{"compound": "non-crystalline La0.7Sn0.22Mg0.04Ga0.04O1.59", "method": "ML-r²SCAN+rVV10", "remark": "a learned potential made the glass", "E [GPa]": 86}
{"compound": "non-crystalline Ge0.29Te0.54S0.17", "method": "ML-r²SCAN+rVV10", "remark": "a learned potential made the glass", "E [GPa]": 20.5}
{"compound": "non-crystalline H-B-N (33 at.% B and 19 at.% N, balance H, density 2.319 g/cm³)", "method": "ML-r²SCAN+rVV10", "remark": "a learned potential made the glass", "E [GPa]": 278}
{"compound": "non-crystalline SiTaYOxNy (Si:Ta:Y = 45:30:25, O:N = 84:16)", "method": "ML-r²SCAN+rVV10", "remark": "a learned potential made the glass", "E [GPa]": 99}